Surrogate-model predictions

Crystal & Method & Work of separation W_sep [J/m^2] \\
\hline
fcc Ag (110)/cubic ZrRu (110) stack & surrogate r²SCAN+rVV10 & 2.77 \\